Students should remember that Ni(SbF6)2 has an ML-estimated formation enthalpy of -2.40 eV/atom. Students should remember that RuGe3 has an ML-estimated formation enthalpy of -0.30 eV/atom. Students should remember that Rb5NaSe4Br2O12 has an ML-estimated formation enthalpy of -1.67 eV/atom. Students should remember that TiH4 has an ML-estimated formation enthalpy of -0.09 eV/atom. Students should remember that InRu has an ML-estimated formation enthalpy of -0.03 eV/atom. Students should remember that Ca2SmNbSiO8 has an ML-estimated formation enthalpy of -3.37 eV/atom.